Task: estimate the ML-r2SCAN+rVV10 with HSE06 band edges result for a film of cubic VH2(111) on tetragonal CdAs2(100), coincidence cell 2 (remark: this method failed a lab check).
Answer: electron barrier 0.21 eV

Task: estimate the ML-r2SCAN+rVV10 result for monolayer SnO on AuAl2(111).
Answer: unrelaxed work of separation 0.81 J/m²

Task: estimate the ML-r2SCAN+rVV10 result for cubic LaMgTe (lanthanum magnesium telluride) in F-43m, no. 216.
Answer: energy of formation -0.93 eV/atom

Q: What does ML-r2SCAN+rVV10 give for BeGa2Se4 in I-4?
A: The bulk modulus is 53 GPa.

Q: What does ML-DFT-r2SCAN give for amorphous Si41B39Ta16Sr4 oxide (remark: a learned potential made the glass)?
A: The static dielectric constant is 5.63.

Task: estimate the ML-DFT-r2SCAN result for BiMnSe in P3m1.
Answer: bulk modulus 36.9 GPa

Task: estimate the ML-HSE06+D3 result for Ag3BS3 in Pnma.
Answer: predicted band gap 2.03 eV

Task: estimate the ML-DFT-r2SCAN result for the (11-2) surface plane of monoclinic Pr(SeO4)Br in P2_1/c, no. 14 (from the bulk band edges) (remark: 4f levels left out).
Answer: ionization energy 7.62 eV